| Formula | Symmetry | System | Method | Remark | Result |
|---|---|---|---|---|---|
| AlSiYOxNy glass (Al:Si:Y = 46:40:14, O:N = 77:23) | - | - | ML-HSE06 | a learned potential made the glass | predicted Eg (with band tails) 4.51 eV |
| Ba5LiInAg4F18 | P2_1 | temperature: 300 | ML-r2SCAN | - | mean κ_lat at 300 K with no phonon–isotope scattering (r2SCAN phonon BTE) 0.60 W m-1 K-1 |
| Au | Fm-3m | dilute Al solute | ML-r2SCAN | - | solution enthalpy referenced to the pure solute element -0.82 eV |
| I4/mcm Mo5Si3(101) on Fm-3m CaO(100) | - | - | ML-r2SCAN+rVV10 with HSE06 band edges | this method failed a lab check | electron injection barrier 1.79 eV |
| Tc gate electrode on HfO2, interfacial oxygen 4.5 nm⁻² | - | - | ML-r2SCAN | a learned potential made the glass | work per unit area to separate the interface without relaxation 2.71 J/m² |
| CuZn(110)–corundum-type Al2O3(01−12) interface | - | - | ML-r2SCAN+rVV10 | this method failed a lab check | interface separation energy 1.00 J/m² |
| AgS2Cl in bilayer form | - | - | ML-r2SCAN+rVV10 | this method failed a lab check | separation energy per unit area 0.288 J/m² |
| LiNi3AlO5 | Cm | - | ML-r2SCAN+U | - | shear modulus 112 GPa |